Estimates from a network trained on simulations for materials that may not exist.

At the ML-r²SCAN+U level, Ge1 In1 Mo1 O6 (space group #102) (remark: without LO-TO splitting) shows a highest optical phonon frequency at Γ of 812 cm-1.
At the ML-r2SCAN level, Sn2Ir3Se3O16 (space group P2/m) (remark: without LO-TO splitting) shows a highest optical phonon frequency at Γ of 794 cm-1.
At the ML-r²SCANh level, Mo1 O5 Zn2 (space group #71) (remark: without LO-TO splitting) shows a highest optical phonon frequency at Γ of 901 cm-1.
At the ML-r2SCAN level, As2 Ca1 O7 Sr1 (space group #2) (remark: without LO-TO splitting) shows a highest optical phonon frequency at Γ of 908 cm-1.
At the ML-r²SCAN+rVV10 level, Cl9 Hf1 Hg3 Sc1 Te2 (space group #2) (remark: without LO-TO splitting) shows a highest optical phonon frequency at Γ of 331 cm-1.
According to ML-r²SCAN+U, Sr2CoWO6 (space group C2/m) (remark: without LO-TO splitting) has a highest optical phonon frequency at Γ of 838 cm-1.
According to ML-r2SCAN, Ge3 Si1 Ti2 (space group #20) (remark: without LO-TO splitting) has a highest optical phonon frequency at Γ of 361 cm-1.
According to ML-r2SCAN, As2 Ga1 Li1 Rb2 (space group #64) (remark: without LO-TO splitting) has a highest optical phonon frequency at Γ of 331 cm-1.
According to ML-r²SCAN+rVV10, Ag2 Cr1 Se4 (space group #156) (remark: without LO-TO splitting) has a highest optical phonon frequency at Γ of 288 cm-1.
According to ML-r²SCANh, Er2Be2SnO7 (space group P-421m) (remark: without LO-TO splitting) has a highest optical phonon frequency at Γ of 949 cm-1.
According to ML-r²SCAN+rVV10, TiOSe (space group C2/m) (remark: without LO-TO splitting) has a highest optical phonon frequency at Γ of 619 cm-1.
According to ML-r²SCAN+rVV10, Ba3 P3 Y1 (space group #161) (remark: without LO-TO splitting) has a highest optical phonon frequency at Γ of 267 cm-1.
According to ML-r2SCAN, Nd4 S12 Si3 (space group #161) (remark: without LO-TO splitting) has a highest optical phonon frequency at Γ of 551 cm-1.
According to ML-r2SCAN, F2 I1 Sb1 (space group #29) (remark: without LO-TO splitting) has a highest optical phonon frequency at Γ of 481 cm-1.
According to ML-r2SCAN, HoRh3P (space group Pm-3m) (remark: without LO-TO splitting) has a highest optical phonon frequency at Γ of 359 cm-1.
According to ML-r2SCAN, AcY10Te6N7 (space group P-1) (remark: without LO-TO splitting) has a highest optical phonon frequency at Γ of 609 cm-1.
At the ML-HSEsol level, CaMg2ZnCd2Te6 (space group C2) (remark: without LO-TO splitting) shows a highest optical phonon frequency at Γ of 268 cm-1.
At the ML-r2SCAN level, As11 Au3 Ni2 Te3 (space group #62) (remark: without LO-TO splitting) shows a highest optical phonon frequency at Γ of 268 cm-1.
According to ML-r2SCAN, F3 In1 (space group #167) (remark: without LO-TO splitting) has a highest optical phonon frequency at Γ of 595 cm-1.
According to ML-PBE0, NaScPb2O6 (space group Pmc21) (remark: without LO-TO splitting) has a highest optical phonon frequency at Γ of 649 cm-1.
At the ML-r²SCAN+U+rVV10 level, Mn1 O2 (space group #10) (remark: without LO-TO splitting) shows a highest optical phonon frequency at Γ of 768 cm-1.
At the ML-r2SCAN level, TiSeS (space group P213) (remark: without LO-TO splitting) shows a highest optical phonon frequency at Γ of 350 cm-1.
At the ML-r2SCAN level, Cd1 Co2 O15 Sr4 Zr4 (space group #9) (remark: without LO-TO splitting) shows a highest optical phonon frequency at Γ of 749 cm-1.
According to ML-r²SCANh, Ge1 N1 O5 P1 W1 (space group #9) (remark: without LO-TO splitting) has a highest optical phonon frequency at Γ of 1318 cm-1.
At the ML-r2SCAN level, Au2B2SeS3 (space group C2) (remark: without LO-TO splitting) shows a highest optical phonon frequency at Γ of 642 cm-1.
At the ML-r2SCAN level, Mn2 O5 Sr3 (space group #71) (remark: without LO-TO splitting) shows a highest optical phonon frequency at Γ of 521 cm-1.
At the ML-r2SCAN level, Fe4 Ga3 Mn3 Ni1 Sb1 (space group #115) (remark: without LO-TO splitting) shows a highest optical phonon frequency at Γ of 265 cm-1.
At the ML-r2SCAN level, BaCu2S4 (space group P42/mnm) (remark: without LO-TO splitting) shows a highest optical phonon frequency at Γ of 417 cm-1.
At the ML-r2SCAN level, Na3ZnMg3AlF14 (space group R-3m) (remark: without LO-TO splitting) shows a highest optical phonon frequency at Γ of 636 cm-1.
According to ML-r²SCAN+U, AgHgVO4 (space group C2) (remark: without LO-TO splitting) has a highest optical phonon frequency at Γ of 871 cm-1.
According to ML-r²SCAN+rVV10, Hf1 K2 Pb1 Te4 (space group #1) (remark: without LO-TO splitting) has a highest optical phonon frequency at Γ of 170 cm-1.
At the ML-r²SCAN+U level, YCrTeO6 (space group P-31c) (remark: without LO-TO splitting) shows a highest optical phonon frequency at Γ of 744 cm-1.